Surrogate-model predictions

Crystal & Symmetry & Case & Theory & Result \\
\hline
3C-SiC & F-43m & Nb on C's site next to interstitial Mn & ML-HSE06 & binding energy for Nb_{C} (q = +1) + Mn_{i} (q = +1) ⇌ (Nb_{C}–Mn_{i}) (q = +2) (isolated defects minus complex) 0.2 eV \\
rutile SnO2 & P42/mnm & Sr on Sn's site next to interstitial C & ML-HSE06 & binding energy for Sr_{Sn} (q = -2) + C_{i} (q = +4) ⇌ (Sr_{Sn}–C_{i}) (q = +2) (isolated defects minus complex) 4.14 eV \\
bixbyite diindium trioxide & Ia-3 & niobium dopant on an indium site next to a calcium dopant on an indium site & ML-predicted HSE06 & binding energy for Ca_{In} (q = -1) + Nb_{In} (q = +2) ⇌ (Ca_{In}–Nb_{In}) (q = +1) (isolated defects minus complex) 1.01 eV \\
tetragonal hafnium(IV) silicate & I4_1/amd & vanadium interstitial defect next to an arsenic dopant on a silicon site & ML-estimated HSE06 & binding energy for As_{Si} (q = -1) + vanadium_{i} (q = 0) ⇌ (As_{Si}–vanadium_{i}) (q = -1) (isolated defects minus complex) 1.3 eV \\
wurtzite AlN & P63mc & Ge on Al's site next to Na on Al's site & ML-HSE06 & binding energy for neutral defects (isolated defects minus complex) 4.83 eV \\
monoclinic HfO2 & P21/c & Si on Hf's site next to interstitial vanadium (V, which isn't a vacancy) & surrogate HSE06 & binding energy for Si_{Hf} (q = 0) + vanadium_{i} (q = 0) ⇌ (Si_{Hf}–vanadium_{i}) (q = 0) (isolated defects minus complex) 1.4 eV \\
alpha-aluminum(III) oxide & - & native oxygen interstitial next to a manganese dopant on an aluminum site & ML-HSE06 & binding energy for Mn_{Al} (q = -1) + O_{i} (q = -2) ⇌ (Mn_{Al}–O_{i}) (q = -3) (isolated defects minus complex) -0.26 eV \\
diamond-cubic Ge & Fd-3m & Be on Ge's site next to Sb on Ge's site & ML-predicted HSE06 & binding energy for Be_{Ge} (q = -2) + Sb_{Ge} (q = +1) ⇌ (Be_{Ge}–Sb_{Ge}) (q = -1) (isolated defects minus complex) 0.76 eV \\
h-boron nitride & P6_3/mmc & fluorine interstitial defect next to a phosphorus dopant on a nitrogen site & ML-estimated HSE06 & binding energy for E_F at the VBM (isolated defects minus complex) 2.83 eV \\
zinc-blende gallium monophosphide & - & native gallium interstitial next to a chromium interstitial defect & estimated HSE06 & binding energy for Cr_{i} (q = +1) + Ga_{i} (q = +1) ⇌ (Cr_{i}–Ga_{i}) (q = +2) (isolated defects minus complex) 0.39 eV \\
m-zirconium(IV) oxide & - & titanium dopant on a zirconium site next to a tantalum dopant on a zirconium site & ML-predicted HSE06 & binding energy for Ta_{Zr} (q = +1) + Ti_{Zr} (q = +1) ⇌ (Ta_{Zr}–Ti_{Zr}) (q = +2) (isolated defects minus complex) -0.1 eV \\
wurtzite gallium mononitride & - & yttrium dopant on a gallium site next to an oxygen dopant on a nitrogen site & ML-estimated HSE06 & binding energy for E_F at the VBM (isolated defects minus complex) 0.45 eV \\
rhombohedral lanthanum aluminium oxide & - & native lanthanum interstitial next to a rhenium dopant on an aluminum site & ML-estimated HSE06 & binding energy for Re_{Al} (q = +4) + La_{i} (q = +3) ⇌ (Re_{Al}–La_{i}) (q = +7) (isolated defects minus complex) -1.79 eV \\
zinc-blende GaAs & F-43m & Na on Ga's site next to P on As's site & estimated HSE06 & binding energy for E_F at midgap (isolated defects minus complex) 0.2 eV \\
sphalerite-type cadmium(II) telluride & - & tellurium vacancy next to a manganese dopant on a cadmium site & ML-HSE06 & binding energy for Mn_{Cd} (q = -1) + V_{Te} (q = 0) ⇌ (Mn_{Cd}–V_{Te}) (q = -1) (isolated defects minus complex) 0.43 eV \\
wurtzite zinc monoxide & P6_3mc & oxygen vacancy next to a germanium dopant on a zinc site & ML-predicted HSE06 & binding energy for E_F at midgap (isolated defects minus complex) -0.3 eV \\